Compound, Symmetry, System, Method, Remark, Result
TbV4Cu8, P3m1, -, ML-r2SCAN meta-GGA, -, ΔE_f 0.0 eV per atom
NpPtSb, "F4̄3m, #216", "Sbᵢ diffusion, path: the easiest", ML-HSE06 on a learned potential's paths, -, migration barrier 0.6 eV
SnS (stannous sulfide), "P4₂/m, #84", -, ML-r2SCAN meta-GGA, -, "Tr(κ_L)/3 of the isotopically pure material at 300 K (BTE, r2SCAN functional) 1.8 W m-1 K-1"
AsAlO₃, "Cm, #8", -, ML-r2SCAN meta-GGA, without LO-TO splitting, highest phonon wavenumber at q = 0 (without LO–TO splitting) 856 cm-1
P312 SrGeTeO6(11-22) on F-43m TiCoSb(110), -, -, ML-r²SCAN+rVV10 with HSE06 band edges, -, band offset VBM(SrGeTeO₆) − VBM(TiCoSb) -3.4 eV
(102)-oriented NaCd₂InS₄ surface, "I4̄2m, #121", -, ML-r2SCAN meta-GGA, -, ionization energy 5.9 eV
GaSi₃N₅, "P6̄, #174", substitutional In on the Si site (InSi), ML-r²SCAN with HSE06 band edges, further charges may be stable, (0/-) charge transition level above the VBM 0.9 eV
RbNaCrO₄, "P1̄, #2", "O monovacancy (VO), under the most favorable growth conditions for the defect", ML-r²SCAN with HSE06 band edges, further charges may be stable, ΔH_f (E_F = E_VBM + E_g/2) 0.5 eV